| formula | method | result |
|---|---|---|
| GaAsSb (Sb fraction 0.3125)/AlGaAs (Al fraction 0.375) heterostructure grown on InP(001) | ML-HSE06 with spin–orbit coupling | estimated band gap of GaAs0.6875Sb0.3125 0.6 eV |
| InGaAs (In fraction 0.5625)/CdSe heterostructure grown on InP(001) | ML-HSE06 with spin–orbit coupling | estimated band gap of In0.5625Ga0.4375As 0.6 eV |
| In0.375Al0.0625Ga0.5625As0.1875P0.0625Sb0.75/InAs on GaAs(001) | ML-HSE06 with spin–orbit coupling | estimated band gap of In0.375Al0.0625Ga0.5625As0.1875P0.0625Sb0.75 0.41 eV |
| AlGaN (Al fraction 0.375)/InGaN (In fraction 0.25) heterostructure grown on GaN(0001) | ML-HSE06 with spin–orbit coupling | estimated band gap of Al0.375Ga0.625N 3.9 eV |
| In0.4375Al0.5625As0.625P0.375/InAlAs (In fraction 0.1875) heterostructure grown on InP(110) | ML-HSE06 with spin–orbit coupling | estimated band gap of In0.4375Al0.5625As0.625P0.375 1.7 eV |
| In0.25Ga0.75As0.3125Sb0.6875/InAsSb (Sb fraction 0.25) heterostructure grown on AlP0.25Sb0.75(001) | ML-HSE06 with spin–orbit coupling | estimated band gap of In0.25Ga0.75As0.3125Sb0.6875 0.39 eV |
| InAsP (P fraction 0.3125)/AlGaSb (Al fraction 0.875) heterostructure grown on GaAs(001) | ML-HSE06 with spin–orbit coupling | estimated band gap of InAs0.6875P0.3125 0.6 eV |
| Al0.25Ga0.75As0.5625P0.1875Sb0.25/InGaAs (In fraction 0.3125) heterostructure grown on Si0.6875Ge0.3125(001) | ML-HSE06 with spin–orbit coupling | estimated band gap of Al0.25Ga0.75As0.5625P0.1875Sb0.25 1.2 eV |